Estimates for ideal, clean interfaces

Q: What does ML-predicted r²SCAN+rVV10 give for Pnma ZrPtGe(100)/P63/mmc Ti(10-11)?
A: The ideal work of separation is 4.1 J/m².

Q: What does ML-predicted r²SCAN+rVV10 give for Pnma YF3(101)/R3m InSe(0001)?
A: The ideal work of separation is 0.3 J/m².